Properties predicted by machine learning for possibly hypothetical materials (not simulated directly):

ML-r²SCAN+rVV10 gives CsLiSb [C2/m] an estimated band-gap energy of 0.27 eV.

ML-DFT (r2SCAN) predicts that amorphous Sc0.51Zr0.49O1.75 (remark: a learned potential made the glass) has a static relative permittivity εr of 22.6.

ML-DFT (r2SCAN) gives the (31-1) facet of Zr3CoNi [No. 12] a specific surface energy of 1.79 J m⁻².

ML-RPBE predicts that the (101) facet of Pr7InHg3RuC2 [No. 123] has a CO adsorption energy using the revised PBE functional of Hammer, Hansen and Nørskov of -1.82 eV.

ML-DFT (r2SCAN) gives RhSi on H-terminated diamond(001) a specific interface energy γi of 1.86 J m⁻².

ML-DFT (r2SCAN) gives the 6H-SiC (0001)/Co2Si interface a specific interface energy γi of 1.97 J m⁻².

ML-r²SCAN+rVV10 with HSE06 band edges gives polar orthorhombic hafnia-type HfO2 (100) covered by Ga (010) a Schottky barrier to the conduction band of 1.76 eV.

ML-r²SCAN+U predicts that TlY2Cu3O6 [No. 2] (for T = 300 K) has a lattice thermal conductivity κ_pure of isotopically pure material of 4.8 W/m·K.

ML-DFT (r2SCAN) gives SrMgSe2 [No. 166] an isotope-pure κph at T = 300 K, averaged over directions (BTE, r2SCAN) of 3.4 W/m·K.

ML-DFT (r2SCAN) gives IrNb5Ge2 [P-4m2] an estimated band-gap energy of 0.00 eV.

ML-HSE06 + spin-orbit coupling gives AlAs0.4375Sb0.5625/Cd0.5Mg0.5Se on Zn0.375Cd0.625Se(001) (remark: this method failed a lab check) a conduction band step from AlAs0.4375Sb0.5625 to Cd0.5Mg0.5Se of -0.65 eV.

ML-r²SCAN+U, with HSE06's ε∞ gives FeSbO4 [No. 12] an εs of 12.3.